Approximate values: calculated results with some random noise added.

The segregation energy (from the interior of GaAs) for Sb in place of As at the interface of In0.25Ga0.75As on GaAs(001) (0.78×10¹⁴ per cm²), according to approximate r2SCAN meta-GGA, is -0.03 eV.
Question: For substitutional Te on the As site at the Al0.25Ga0.75As/GaAs(001) interface (sheet concentration of 1.56×10¹⁴ atoms/cm²), what is the segregation energy (from the interior of GaAs) in approximate HSE06 hybrid DFT? Answer: about -0.01 eV.
The approximate HSE06 hybrid DFT prediction for the segregation energy (from the interior of Ge) of Ge on (001)-oriented Si0.25Ge0.75 with Sn occupying Ge or Si lattice sites at the interface (sheet concentration of 1.59×10¹⁴ atoms/cm²) (remark: the alloy is an ordered stand-in) is about -0.02 eV.
Checked the approximate HSE06 hybrid DFT segregation energy (from the interior of InP) for As- or P-site Sb at the In0.5Al0.5As-on-InP(001) interface (sheet concentration of 1.43×10¹⁴ atoms/cm²) and got -0.09 eV.
This section concerns As- or P-site C at the In0.5Al0.5As-on-InP(001) interface (sheet concentration of 1.43×10¹⁴ atoms/cm²), whose segregation energy (from the interior of In0.5Al0.5As) in approximate HSE06 hybrid DFT is 0.20 eV.
As for selenium substituted for germanium or silicon at the interface of Si0.5Ge0.5 grown on Si(111) (sheet concentration of 1.95×10¹⁴ atoms/cm²) (remark: the alloy is an ordered stand-in), the segregation energy (from the interior of Si0.5Ge0.5) with approximate r2SCAN meta-GGA comes out at 0.04 eV.
The short answer is that the approximate r2SCAN meta-GGA segregation energy (from the interior of Si0.25Ge0.75) for Ge on (001)-oriented Si0.25Ge0.75 with Sb occupying Ge or Si lattice sites at the interface (sheet concentration of 0.79×10¹⁴ atoms/cm²) (remark: the alloy is an ordered stand-in) is -0.02 eV.
